Surrogate-model predictions

PrCd(100) [Pm-3m]/niobium-tin(111) [Pm-3n] / estimated r²SCAN+rVV10 / ideal work of separation 2.7 J m-2
Ru2B3(10-12) [P6_3/mmc]/ruthenium diboride (001) [Pmmn] / estimated r²SCAN+rVV10 / ideal work of separation 4.9 J m-2